Surrogate-model predictions

According to ML-predicted HSE06, the Co interstitial next to a substitutional Si impurity at the Hf site in monoclinic hafnium oxide (P21/c) has a binding energy (positive if they attract) (Fermi level at the conduction band's bottom) of 0.85 eV.